ML-r2SCAN gives the (110) surface of TaNbRu2 in Fm-3m a vacuum work function of 4.49 eV.

ML-HSE06 predicts that Al3RuO6 in R-3c, no. 167 has a clamped-ion dielectric permittivity ε(∞) of 4.14.

ML-r2SCAN predicts that Nb3Pb on amorphous Al2O3 with 4.5 O/nm² between them (remark: a learned potential made the glass; this method failed a lab check) has a metal gate effective work function of 4.42 eV.

ML-r2SCAN predicts that BaScMg2Zn4 in R-3m, no. 166 has an estimated bandgap of 0.00 eV.

ML-r2SCAN gives the Pm_Lu–Lu_Pm double antisite in LiPmLuZn in P4mm, no. 99 (charge: 0) an E_f (close antisite pair) of 0.02 eV.

ML-HSE06+SOC gives the interface of AlSb0.25As0.75 with MgTe0.125S0.875 grown on GaSb(001) (remark: this method failed a lab check) a conduction band offset of MgS0.875Te0.125 with respect to AlAs0.75Sb0.25 of 0.30 eV.

ML-r2SCAN+rVV10 with HSE06 band edges predicts that the KF (100) (Fm-3m)/SnO2 (100) (P42/mnm) heterojunction has a valence band offset of KF with respect to SnO2 of -0.04 eV.

ML-r2SCAN gives Hf3Ni2AgSiTa2 in P3m1, no. 156 a bulk modulus of 168 GPa.

ML-r2SCAN predicts that a neutral vacancy on the Cu sublattice in Al16Cu27Bi3As8 in P-3m1, no. 164 (at the Cu-rich extreme) has a defect formation energy of -0.06 eV.

ML-r2SCAN gives ScPt3 on Si(111), with segregated Zr an interface energy E_int of -0.41 J/m2.

ML-r2SCAN predicts that the (10-10) surface of Hf3NbC4 in P63/mmc has a vacuum work function of 3.58 eV.

ML-r2SCAN+rVV10 gives the Y_S–S_Y double antisite in Y8PtSe3S4 in R-3m, no. 166 (charge: 0) an E_f (close antisite pair) of 6.39 eV.